According to ML-r2SCAN+U+rVV10 shifted to the HSE06 gap, Fr4W2I3Cl9 (space group Pmma) has a refractive index at long wavelengths of 1.99. According to ML-r2SCAN+rVV10 shifted to the HSE06 gap, AuKTe (space group Pmma) has a refractive index at long wavelengths of 2.66. According to ML-r2SCAN+rVV10 shifted to the HSE06 gap, SnZrSi₂Se₆ (space group R3) has a refractive index at long wavelengths of 3.00. According to ML-r2SCAN+rVV10 shifted to the HSE06 gap, ZnTl₂RbF₅ (space group I4/mcm) has a refractive index at long wavelengths of 1.77.